Surrogate-model predictions

monoclinic HfO₂, indium-selenium pair (In_Hf–Se_O) | ML-estimated HSE06 hybrid DFT (remark: shallow levels aren't counted) | transition level above valence band (+7/+5): 0.4 eV